monoclinic NiTi₃N₄ (Pm, monoclinic) by ML-DFT-PBEsol -> resistivity at 300 K 70 μΩ cm
monoclinic NdMoO₄Cl (C2/m, monoclinic), neutral Cl vacancy (V_{Cl}), under chlorine-rich conditions by ML-DFT-r2SCAN -> formation energy 3.11 eV
rhombohedral ordered CdSe₀.₂₅S₀.₇₅ (R3m, rhombohedral), evaluated at temperature T = 300 K by ML-DFT-r2SCAN -> isotopically pure lattice thermal conductivity 7.5 W/(m K)
a-Sn₃₂Ge₆Te₂₁Se₄₁ (at.%) by ML-r2SCAN+rVV10 (remark: a learned potential made the glass) -> formation energy -0.19 eV/atom
tetragonal Mg₄Sb₂N (I4/mmm, tetragonal) by ML-DFT-HSE06 -> predicted band gap 0.00 eV
a-Ge₁₉Te₆₆Se₁₅ (at.%) by ML-r2SCAN+rVV10 (remark: a learned potential made the glass) -> formation energy 0.03 eV/atom
hexagonal Ti₇WC₈ (P6₃/mmc, hexagonal) by ML-DFT-r2SCAN -> predicted band gap 0.00 eV
rhombohedral LiHgPb₂ (R3̄m, rhombohedral) by ML-DFT-r2SCAN -> shear modulus 8.4 GPa
monoclinic Al₃GaCu₁₂TePd₁₄ (Pm, monoclinic) by ML-DFT-r2SCAN -> predicted band gap 0.00 eV
TiSe deposited on In₂AsP(001) by ML-DFT-r2SCAN -> interface energy 0.55 J/m²
P4/nmm CaHBr(001) on P42/mnm NiF2(100) by ML-r2SCAN+rVV10 with HSE06 band edges -> valence offset (film less substrate) 2.09 eV
MgInCo4SbPt4 (C222) by ML-DFT-r2SCAN -> formation energy -0.24 eV per atom
rhombohedral Sn₂(SO₄)₃ (R3̄, rhombohedral) by ML-DFT-HSE06 -> predicted band gap 4.69 eV
NbS₂–WS₂ monolayer interface by ML-r2SCAN+rVV10 -> unrelaxed work of separation 0.32 J/m²
YMg2O3 (Immm) by ML-DFT-r2SCAN -> predicted band gap 0.00 eV
Cr₃Si deposited on 6H-SiC(0001̄) by ML-r2SCAN with HSE06 band edges (remark: this method failed a lab check) -> electron barrier 1.12 eV